ML estimates for known or invented materials

We ran ML-r2SCAN+rVV10 with HSE06 band edges on a Hf(0001) contact to SnS2 monolayer (remark: this method failed a lab check) and found that its electron Schottky barrier is 1.11 eV. We ran ML-r2SCAN+rVV10 with HSE06 band edges on monolayer α-In2Se3 (octahedral In down) on TaS2 (remark: this method failed a lab check) and found that its electron Schottky barrier is 0.65 eV. We ran ML-r2SCAN+rVV10 with HSE06 band edges on a Re(10-10) contact to BiOCl monolayer (remark: this method failed a lab check) and found that its electron Schottky barrier is -0.33 eV. We ran ML-r2SCAN+rVV10 with HSE06 band edges on a ZrN(100) contact to ZrSe2 monolayer (remark: this method failed a lab check) and found that its electron Schottky barrier is 0.18 eV. We ran ML-r2SCAN+rVV10 with HSE06 band edges on a PdBi2 contact to SnSe2 monolayer (remark: this method failed a lab check) and found that its electron Schottky barrier is 0.08 eV. We ran ML-r2SCAN+rVV10 with HSE06 band edges on monolayer WSSe (Se side down) on HfTe2 (remark: this method failed a lab check) and found that its electron Schottky barrier is 1.53 eV. We ran ML-r2SCAN+rVV10 with HSE06 band edges on a Ru(11-20) contact to PtS2 monolayer (remark: this method failed a lab check) and found that its electron Schottky barrier is 1.82 eV. When a TaSe2 contact to α-In2Se3 monolayer (tetrahedral In down) is calculated with ML-r2SCAN+rVV10 with HSE06 band edges (remark: this method failed a lab check), the electron Schottky barrier is 1.29 eV. When monolayer MoSSe (Se side down) on TiTe2 is calculated with ML-r2SCAN+rVV10 with HSE06 band edges (remark: this method failed a lab check), the electron Schottky barrier is 1.32 eV. When monolayer h-BN on V(100) is calculated with ML-r2SCAN+rVV10 with HSE06 band edges (remark: this method failed a lab check), the electron Schottky barrier is 1.99 eV. We ran ML-r2SCAN+rVV10 with HSE06 band edges on a ZrC(100) contact to WSe2 monolayer (remark: this method failed a lab check) and found that its electron Schottky barrier is 0.49 eV. When a PdBi2 contact to MoTe2 monolayer is calculated with ML-r2SCAN+rVV10 with HSE06 band edges (remark: this method failed a lab check), the electron Schottky barrier is 0.37 eV. When monolayer arsenene on Pt(111) is calculated with ML-r2SCAN+rVV10 with HSE06 band edges (remark: this method failed a lab check), the electron Schottky barrier is 0.91 eV. We ran ML-r2SCAN+rVV10 with HSE06 band edges on monolayer PtS2 on PdTe2 (remark: this method failed a lab check) and found that its electron Schottky barrier is 0.74 eV. We ran ML-r2SCAN+rVV10 with HSE06 band edges on an Au(110) contact to PtTe2 monolayer (remark: this method failed a lab check) and found that its electron Schottky barrier is 0.74 eV. When a 1T-TaSe2 contact to GeS monolayer is calculated with ML-r2SCAN+rVV10 with HSE06 band edges (remark: this method failed a lab check), the electron Schottky barrier is 1.81 eV. When monolayer GaS on Hf(0001) is calculated with ML-r2SCAN+rVV10 with HSE06 band edges (remark: this method failed a lab check), the electron Schottky barrier is 1.67 eV. We ran ML-r2SCAN+rVV10 with HSE06 band edges on monolayer MoSi2N4 on Ta(110) (remark: this method failed a lab check) and found that its electron Schottky barrier is 0.61 eV. We ran ML-r2SCAN+rVV10 with HSE06 band edges on monolayer SnS2 on PtTe2 (remark: this method failed a lab check) and found that its electron Schottky barrier is 0.22 eV. When an As(0001) contact to ZrS3 monolayer is calculated with ML-r2SCAN+rVV10 with HSE06 band edges (remark: this method failed a lab check), the electron Schottky barrier is 0.16 eV. When a CuZn(110) contact to MoSe2 monolayer is calculated with ML-r2SCAN+rVV10 with HSE06 band edges (remark: this method failed a lab check), the electron Schottky barrier is 0.58 eV. We ran ML-r2SCAN+rVV10 with HSE06 band edges on a VS2 contact to SnSe monolayer (remark: this method failed a lab check) and found that its electron Schottky barrier is 1.51 eV. We ran ML-r2SCAN+rVV10 with HSE06 band edges on a RhTe2 contact to MoSSe monolayer (Se side down) (remark: this method failed a lab check) and found that its electron Schottky barrier is 1.19 eV. We ran ML-r2SCAN+rVV10 with HSE06 band edges on a Pt(111) contact to MoSe2 monolayer (remark: this method failed a lab check) and found that its electron Schottky barrier is 1.02 eV.